# ML estimates

With ML-r2SCAN+rVV10, we obtain for Tl(0001) deposited on wolframite-structured InTaO<sub>4</sub>(010) a spacing of 2.37 Å.

With ML-r2SCAN, we obtain for Cu2TiBi (space group P4/mmm) an absorption of a small sphere in water (700 to 1350 nm) of 4.90 μm²/μm³.

With ML-r2SCAN, we obtain for Pb3Ag3Zn2 (space group P4/mmm) a net moment of 0.000 μB per atom.

Calculations on Al<sub>3</sub>ZnIr<sub>4</sub>Ca<sub>2</sub> (space group I4/mmm, no. 139) with ML-r2SCAN yield a sunlight absorbed by an opaque piece of 40.4 %.

With ML-r2SCAN, we obtain for Al<sub>5</sub>Sc<sub>3</sub>SiO<sub>14</sub> (space group P3, no. 143) a volume of 9.99 Å³ per atom.

Calculations on amorphous Si<sub>0.289</sub>C<sub>0.711</sub>:H (10 at.% H, 2.788 g/cc) with ML-r2SCAN+rVV10 (remark: a learned potential made the glass) yield a mean bond length of 1.749 Å.

Calculations on Mg<sub>2</sub>CuLa<sub>8</sub> (space group C2/m, no. 12) with ML-r2SCAN yield a resistivity times mean free path along worst axis of 29.9 ×10⁻¹⁶ Ω m².

Calculations on Nb3Sn2Te5 (space group I-43m) with ML-r2SCAN yield a strongest infrared line of 199 cm-1.

Calculations on Pd<sub>2</sub>Ag<sub>2</sub>Ge (space group R-3m, no. 166) with ML-r2SCAN yield a width of hyperbolic range of 0.000 eV.

Calculations on InCuRh<sub>2</sub>Sc (space group P4/mmm, no. 123) with ML-r2SCAN yield an absorption of a small sphere in water (700 to 1350 nm) of 5.05 μm²/μm³.

Calculations on Y<sub>2</sub>SrSi<sub>4</sub> (space group Immm, no. 71) with ML-r2SCAN yield an absorption of a small sphere in water (400 to 700 nm) of 14.9 μm²/μm³.

Calculations on AgH2 (space group Pbcn) with ML-r2SCAN+rVV10 yield an isochoric specific heat at 298 K of 0.409 J/(g K).